Approximate values from a learned model for possibly hypothetical materials

With ML-r2SCAN+rVV10 with HSE06 band edges, we obtain for Bi2Se3 monolayer contacted by Mo (110) (remark: this method failed a lab check) a Schottky barrier Φn of -0.48 eV.
With ML-HSE06 hybrid DFT, we obtain for CaTi2O6 (P21/c) (remark: without LO-TO splitting) a highest phonon wavenumber at q = 0 (without LO–TO splitting) of 975 cm-1.
With ML-r2SCAN meta-GGA, we obtain for Li2HgGeSeTe3 (Cm) a high-frequency dielectric constant ε∞ (r2SCAN) of 7.93.
Calculations on a P-3m1 HfSe2 (0001)/P213 RuSi (100) stack with ML-r2SCAN+rVV10 with HSE06 band edges yield a VBO (HfSe2 − RuSi) of -0.45 eV.
With ML-r2SCAN+U, we obtain for SrLa3CoCuO9 (P-42m) an intraband plasma frequency of 1.95 eV.
With ML-r2SCAN meta-GGA, we obtain for BaScAsF2 (P3m1) a bulk modulus K of 66 GPa.
With an ML model of a dielectric-dependent hybrid with spin–orbit coupling, we obtain for NaTaO3/Ag0.5K0.5TaO3 on Ba0.5Ca0.5TiO3(001) (remark: this method failed a lab check) a CBO (K0.5Ag0.5TaO3 − NaTaO3) of -0.29 eV.
With ML-r2SCAN and r2SCAN+rVV10, we obtain for Ca2TeSe (Fd-3m) a static dielectric constant of 11.2.
With ML-r2SCAN+rVV10 with HSE06 band edges, we obtain for Ca(111) on AlF3(01−12) (rhombohedral trifluoride structure) a Schottky barrier Φn of 2.22 eV.
With ML-DFT (PBEsol), we obtain for BaCaFe3RhSi4 (P4/nmm) an estimated bandgap of 0.00 eV.
With ML-r2SCAN meta-GGA, we obtain for HoCo2B2 (Fddd) an intraband plasma frequency of 3.53 eV.
With ML-r2SCAN+rVV10 with HSE06 band edges, we obtain for a C2/c LuNbO4 (010)/F-43m ZnS (100) stack a VBO (LuNbO4 − ZnS) of -2.82 eV.
Calculations on Y0.5La0.5ScO3/KNbO3 on PrScO3(001) with an ML model of a dielectric-dependent hybrid with spin–orbit coupling (remark: this method failed a lab check) yield a CBO (KNbO3 − La0.5Y0.5ScO3) of -3.19 eV.
With ML-r2SCAN meta-GGA, we obtain for Hg2SiS4 (110) (I-4) a γ_surf of 0.37 J m-2.
Calculations on a samarium substitutional on strontium (SmSr) in SrTe (Fm-3m) with ML-HSE06 hybrid DFT (remark: further charges may be stable; 4f levels left out) yield a charge-state transition level (1+/0) referenced to the VBM of 2.40 eV.
Calculations on AuLa on amorphous HfO2 with 7 O/nm² between them with ML-r2SCAN meta-GGA (remark: a learned potential made the glass) yield a work of adhesion Wad for rigid separation of 3.54 J m-2.
Calculations on Gd4Se3S4 (20-1) (C2/m) with ML-r2SCAN+rVV10 yield a γ_surf of 0.56 J m-2.
With ML-r2SCAN, quasi-harmonic to first order, we obtain for YNb2Zr (Imma) a r²SCAN orientation-averaged coefficient of linear thermal expansion at 300 K of 7.4 ppm/K.
Calculations on the (010) surface of Sc4GeAs3 (Cmmm) with ML-RPBE yield an O adsorption energy (RPBE) of -0.43 eV.
Calculations on Ca5Gd3Zr3Ta7O33 (P-1) with ML-r2SCAN+U yield a bulk modulus K of 150 GPa.
Calculations on Cr3InW3Se9 (P63/m) with ML-r2SCAN meta-GGA yield an estimated bandgap of 0.00 eV.
Calculations on CH6N2O3 (Pbcn) with ML-r2SCAN meta-GGA yield a high-frequency dielectric constant ε∞ (r2SCAN) of 2.35.
Calculations on a P63/mmc CaIn2P2 (0001)/Fm-3m CaS (100) stack with ML-r2SCAN+rVV10 with HSE06 band edges yield a VBO (CaIn2P2 − CaS) of 2.44 eV.
With ML-r2SCAN+rVV10, we obtain for glassy 75.4Nb2O5·24.6TiO2 (remark: a learned potential made the glass) a formation energy of -2.89 eV per atom.